Estimates, from a fitted model

# ML-estimated Young's modulus [gigapascals]; ML-estimated melting point [K]; ML-estimated Debye temperature θ_D [kelvin]
Y₆Mg₄Si₆Ge₂O₂₉, 188, 1800, 600
Ca₃Bi₄O₉, 74, 1400, 268
Al₂Bi₄Se₉, 43.4, 1000, 181
Nb₀.₇₁₄Ta₀.₂₃₈B₂, 539, 3200, 769
Ti₀.₅Zr₀.₅B₂, 547, 3400, 1042
Mo₃As₄, 196, 1700, 377
Zr₀.₃Hf₀.₇B, 362, 2700, 506
Eu₆WO₁₂, 168, 2300, 373
BrBMo, 94, 1500, 289
TiSb₃, 111, 1200, 273
Zr₀.₉₅Hf₀.₀₅B₂, 516, 3500, 897
Ti0.07Nb0.93C, 480, 3500, 791
NdGd₂NbO₇, 181, 2200, 423
Ta3H7C7N3 (Fm-3m), 98, 1000, 381
Ge₄Te₃, 50, 750, 208
La₀.₄Sc₂.₆NbO₇, 205, 2200, 551